Neither calculated nor measured, every value below is a machine-learned model's estimate of what the named method would find. Some random noise has been added.

The value we adopt for the ML-estimated DFT-HSE06 total cluster binding energy of a vacancy with three Bi and one B on neighbouring lattice sites in Ge (germanium) (remark: all defects neutral) is 4.9 eV.
In ML-estimated DFT-HSE06, the total association energy (energy released when the vacancy and all dopants come together, all species neutral) associated with a complex of one vacancy and one Al and two Ga on adjoining lattice sites in diamond-cubic germanium is about 2.0 eV.
Density functional theory with ML-estimated DFT-HSE06 puts the attachment energy (one extra neutral interstitial joining a neutral cluster, positive if bound) for the defect in diamond-cubic Ge (Fd-3m) made by adding a single O interstitial to a vacancy decorated with one Ga on adjacent substitutional sites at 2.0 eV.
In the ML-estimated DFT-HSE06 description of an O–Hf defect pair (O_i–Hf_i) in Si, the pair binding energy for neutral pair from neutral constituents (positive if bound) is 0.4 eV.
For Ga on Si's site next to interstitial S in zinc-blende SiGe (F-43m, an ordered alloy), the pair binding energy (> 0 is attractive) for neutral pair from neutral constituents at the ML-estimated DFT-HSE06 level of theory is about 0.4 eV.
Q: What is the ML-estimated DFT-HSE06 attachment energy (one extra neutral interstitial joining a neutral cluster, positive if bound) for diamond-cubic Ge (Fd-3m) containing the Cl interstitial attached to the AlV cluster? A: about 2.9 eV.
This section concerns interstitial vanadium neighboring La incorporated on the Ge sublattice in zincblende Si0.5Ge0.5 (ordered alloy structure), whose binding energy Eb (neutral defects, energy cost of separating the pair) in ML-estimated DFT-HSE06 is 1.71 eV.
The complex binding energy (neutral defects, positive = bound) for Pd on Si's site next to Sc on Ge's site in zinc-blende SiGe (F-43m, an ordered alloy), according to ML-estimated DFT-HSE06, is 1.97 eV.
Evaluating the sequential binding energy (energy with which the preformed neutral cluster holds one further neutral interstitial) for a vacancy whose nearest neighbours include four Si in Ge with the Fe_i defect attached with ML-estimated DFT-HSE06 gives 4.2 eV.
As for a defect pair of the O interstitial and Ge-site C in zinc-blende SiGe (ordered alloy structure), the binding energy (positive if they attract) (between neutral defects) with ML-estimated DFT-HSE06 comes out at 0.81 eV.
Here the incremental binding energy (separate cluster and interstitial minus the combined complex, all neutral) for the complex formed when interstitial O joins the vacancy-dopant cluster InV in Si-I is given by ML-estimated DFT-HSE06 as 1.9 eV.
Note that the ML-estimated DFT-HSE06 E_bind (positive means attraction) for neutral pair from neutral constituents for Zn substituting for Ge paired with Mg substituting for Si (ZnGe–MgSi) in zinc-blende SiGe (F-43m, an ordered alloy) is about 1.4 eV.
Turning to a B interstitial defect paired with a Cr substitutional in germanium (Ge), the ML-estimated DFT-HSE06 binding energy E_b for neutral pair from neutral constituents (positive means attraction) amounts to 2.7 eV.
Our ML-estimated DFT-HSE06 estimate of the binding energy E$_{b}$ for neutral defects (energy cost of separating the pair) for a complex of a Pt substitutional and a Cr interstitial in Si-I is 1.72 eV.
For the binding energy of the complex (energy cost of separating the pair) for neutral pair from neutral constituents for the Hf_Si-Ta_Ge associate in zinc-blende SiGe (chemically ordered alloy), the ML-estimated DFT-HSE06 value is 2.0 eV.
For a Cr_Si-Ca_Ge pair in zinc-blende Si0.5Ge0.5 (No. 216, an ordered alloy), we find the ML-estimated DFT-HSE06 binding energy of the complex (neutral defects, isolated defects minus complex) to be 2.4 eV.
For Ni on Si's site next to interstitial Co in zinc-blende SiGe (F-43m, an ordered alloy), the binding energy (positive if they attract) (between neutral defects) at the ML-estimated DFT-HSE06 level of theory is 1.7 eV.
